formula, symmetry, case, functional, remark, result
triclinic Sr3AlInMo4O13, P-1, -, ML-DFT-r2SCAN, -, hole mass 4.0 m_e
Li3CuO2F2, Cmcm, -, ML-r²SCAN+rVV10, -, energy of formation -2.18 eV/atom
orthorhombic Be2VNi6, Pmmn, -, ML-DFT-r2SCAN, -, shear modulus 95 GPa
BaSnO3(100) (Pm-3m) contacted by MgAg(100) (Pm-3m), -, -, ML-r²SCAN+rVV10 with HSE06 band edges, this method failed a lab check, electron barrier -0.72 eV
monoclinic ZnFeAs2O7(110), P21/c, -, ML-DFT-r2SCAN, -, adsorption energy of H by r2SCAN -0.16 eV
orthorhombic RbAgTe(100), Pmma, -, ML-r²SCAN+D4, -, surface energy 0.25 J/m2
monoclinic Cr3Sb(PO4)4, Pm, -, ML-r²SCAN+U, -, hole mass 4.2 m_e
Pb2Ag4CdZnSe8, P-42m, -, ML-DFT-HSE06, -, predicted band gap 0.00 eV
monoclinic Mn3TeSe2, Cc, F replacing Te (F_Te), ML-DFT-HSE06, further charges may be stable, transition level above valence band (0/-1) 1.78 eV
tetragonal Ga3Te30Pd7, P4/mmm, -, ML-r²SCAN+rVV10, -, predicted band gap 0.00 eV
amorphous 32.5B2O3-62.3SiO2-5.3PbO (mol%), -, -, ML-r²SCAN+rVV10, a learned potential made the glass, formation energy -2.73 eV/atom
orthorhombic LaScO3(121), Pnma, -, ML-r²SCAN+U, -, ionization energy 6.14 eV